Estimated by a model fitted to DFT

{"formula": "4H-SiC", "case": "complex formed by an As atom occupying a C lattice site and the vanadium interstitial", "xc": "surrogate HSE06 hybrid DFT", "binding energy (positive if they attract) (As_C(+1) + vanadium_i(+3) → As_C–vanadium_i(+4)) [eV]": -1.05}
{"formula": "monoclinic ZrO2", "case": "Sr in place of one Zr atom beside C on the Zr site", "xc": "estimated HSE06", "remark": "shallow levels aren't counted", "ε(+1/0) above the valence band maximum [eV]": 0.65}
{"formula": "β-Ga2O3", "sg": "C2/m", "case": "Re on Ga's site next to S on O's site", "xc": "ML-HSE06", "remark": "shallow levels aren't counted", "+1/0 thermodynamic level (from VBM) [eV]": 3.46}
{"formula": "monoclinic HfO2", "sg": "P21/c", "case": "Se on O's site next to interstitial F", "xc": "ML-predicted HSE06", "binding energy (positive if they attract) (between neutral defects) [eV]": 1.42}
{"formula": "bixbyite In2O3", "sg": "Ia-3", "case": "nearest-neighbor pair of P in place of one In atom and substitutional Cu on the In sublattice", "xc": "ML-HSE06", "remark": "shallow levels aren't counted", "thermodynamic charge transition level (+2/+1) from the valence band [eV]": 0.77}
{"formula": "diamond cubic Si", "sg": "Fd-3m", "case": "interstitial Be as a nearest neighbour of C at an interstitial site", "xc": "ML-HSE06", "complex binding energy with E_F at the valence band's top [eV]": 1.25}
{"formula": "zinc-blende InP", "case": "Ge_i(+1)", "xc": "ML-estimated HSE06", "migration barrier [eV]": 0.98}
{"formula": "α-quartz SiO2", "case": "vacancy of Si next to interstitial H", "xc": "ML-HSE06", "defect-pair binding energy for v_Si(-1) + H_i(+1) → v_Si–H_i(0) [eV]": 3.61}
{"formula": "Hf0.5Zr0.5O2 in hafnia's polar orthorhombic form, with Hf and Zr in alternate (001) planes", "case": "Si_Hf-Li_i complex", "xc": "ML-predicted HSE06", "pair binding energy at total charge +1 [eV]": 0.85}
{"formula": "wurtzite GaN", "sg": "P63mc", "case": "Na occupying one Ga site next to As substituting for N", "xc": "ML-HSE06", "association energy for As_N(0) + Na_Ga(0) → As_N–Na_Ga(0) [eV]": 1.5}
{"formula": "Ge-I", "case": "interstitial Co with substitutional N on the Ge site as its nearest neighbour", "xc": "estimated HSE06", "binding energy of the complex formed via N_Ge(-1) + Co_i(+1) → N_Ge–Co_i(0) [eV]": 1.14}
{"formula": "bulk hexagonal BN", "case": "nearest-neighbour configuration of Ti substituting for B and the Co interstitial", "xc": "estimated HSE06", "remark": "shallow levels aren't counted", "+3/+2 level below the conduction band minimum [eV]": 5.14}
{"formula": "alpha-Al2O3", "case": "O interstitial beside C substituting for O", "xc": "ML-estimated HSE06", "equilibrium binding energy at mid-gap [eV]": 3}
{"formula": "α-quartz GeO2", "sg": "P3121, trigonal", "case": "interstitial vanadium diffusion, q=+3", "xc": "ML-r2SCAN meta-GGA", "migration barrier [eV]": 0.59}
{"formula": "zinc-blende GaSb", "sg": "F-43m", "case": "complex of Ag on the Ga site and a F_Sb substitution", "xc": "surrogate HSE06", "remark": "shallow levels aren't counted", "thermodynamic charge transition level (0/-2) from the valence band [eV]": 0.68}